These calculated values have been blurred a little, so none is exact

According to approximate r2SCAN, the -1 state of Sc_Ca + V_Ca complex in CaF2 (Fm-3m) (fluorite-type) has a diffusion barrier (in all three dimensions) of 2.52 eV.
At the approximate HSE06 level, Ga in interstitial configuration in charge state +3 in SrTiO3 (I4/mcm) (tetragonal) shows a migration enthalpy (in all three dimensions) of 0.6 eV.
At the approximate r2SCAN level, the Cr interstitial in the +1 charge state in zinc-blende ZnS (unpaired electrons: 5) shows a long-range migration barrier (in all three dimensions) of 1.12 eV.
According to approximate r2SCAN, the -1 state of diffusing Br interstitials in GaP (zinc-blende) (remark: The lowest form's or the saddle's largest moves, in the smaller cell and then in HSE06, add up to over 0.8 Å, so HSE06's value is less sure) has a migration barrier (in all three dimensions) of 1.41 eV.